Estimates for ideal, clean interfaces

| Compound | Theory | Remark | Interfacial work of separation [J/m²] |
|---|---|---|---|
| NbB2 (10-11)/PrOCl (001) interface | surrogate r2SCAN+rVV10 | this method failed a lab check: work of separation | 0.5 |
| Mn2Au (001)/RuB2 (110) interface | surrogate r2SCAN+rVV10 | - | 3.7 |
| FeNi3 (110)/c-BN (110) interface | surrogate r2SCAN+rVV10 | this method failed a lab check: work of separation | 2.6 |
| Fe (110)/CuScO2 (10-10) interface | surrogate r2SCAN+rVV10 | this method failed a lab check: work of separation | 1.9 |
| Hf (0001)/TaB2 (0001) interface | surrogate r2SCAN+rVV10 | - | 7.7 |
| Pbam PbZrO3(001) on Ibam SiSe2(010) | surrogate r2SCAN+rVV10 | - | 0.5 |
| Pm-3m Sr3SnO(100) on P63mc AlN(11-20) | surrogate r2SCAN+rVV10 | this method failed a lab check: work of separation | 2.2 |
| AuZn (100)/InGaZnO4 (11-20) interface | surrogate r2SCAN+rVV10 | this method failed a lab check: work of separation | 2 |
| TiN (100)/KLaS2 (10-14) interface | surrogate r2SCAN+rVV10 | this method failed a lab check: work of separation | 0.6 |
| N-terminated antiperovskite-type Ti3AlN (001)/Cu (111) interface | surrogate r2SCAN+rVV10 | this method has passed no lab check, and failed one on pairs that react | 2.6 |
| SrHg (110)/SrTiN2 (001) interface | surrogate r2SCAN+rVV10 | this method failed a lab check: work of separation | 0.7 |
| Cu (111)/Sr3P4 (010) interface | surrogate r2SCAN+rVV10 | this method failed a lab check: work of separation | 1.4 |
| TaMoN (001)/TlInTe2 (211) interface | surrogate r2SCAN+rVV10 | this method failed a lab check: work of separation | 0.9 |
| Ni3Si (111)/Be (0001) interface | surrogate r2SCAN+rVV10 | - | 3.9 |
| Ag (110)/NdZn (110) interface | surrogate r2SCAN+rVV10 | - | 2.1 |
| Y2BiO2 (103)/ZrTe (10-11) interface | surrogate r2SCAN+rVV10 | - | 1.6 |
| cubic C (111)/KCl (110) interface | surrogate r2SCAN+rVV10 | - | 0.2 |
| P6/mmm YGa2(0001) on I4/mmm BaO2(110) | surrogate r2SCAN+rVV10 | this method failed a lab check: work of separation | 4.6 |
| antifluorite-type Na2O (111)/Ta (110) interface | surrogate r2SCAN+rVV10 | this method failed a lab check: a work of adhesion's change between two substrates | 0.5 |
| Cr (100)/Ag2F (10-10) interface | surrogate r2SCAN+rVV10 | - | 2.9 |
| tetragonal ZrO2 (001)/K3OI (100) interface | surrogate r2SCAN+rVV10 | - | 1.8 |
| Pnnm CrB4(101) on P42/mnm SnO2(100) | surrogate r2SCAN+rVV10 | this method failed a lab check: work of separation | 2.1 |
| X2 oxyorthosilicate-type Y2SiO5 (001)/La (111) interface | surrogate r2SCAN+rVV10 | this method failed a lab check: a work of adhesion's change between two substrates | 1.4 |
| ZnFe2O4 (100)/AgGaSe2 (101) interface | surrogate r2SCAN+rVV10 | - | 1 |
| Ge (110)/CaF2 (110) interface | surrogate r2SCAN+rVV10 | - | 0.6 |
| PdCu3 (100)/Rb2SnCl6 (111) interface | surrogate r2SCAN+rVV10 | this method failed a lab check: work of separation | 1 |
| Tc (10-10)/NaNO3 (10-14) interface | surrogate r2SCAN+rVV10 | this method failed a lab check: work of separation | 0.8 |
| Pr2O2Te (101)/LuVO4 (100) interface | surrogate r2SCAN+rVV10 | - | 0.7 |
| CdSnP2 (101)/InP (110) interface | surrogate r2SCAN+rVV10 | - | 1 |
| hexagonal Co (10-10)/NaCl (100) interface | surrogate r2SCAN+rVV10 | this method failed a lab check: work of separation | 0.8 |
| ZrSi (010)/RhSi (110) interface | surrogate r2SCAN+rVV10 | - | 2.5 |
| P4/nmm LaCuOSe(102) on Pm-3m UO3(110) | surrogate r2SCAN+rVV10 | - | 0.9 |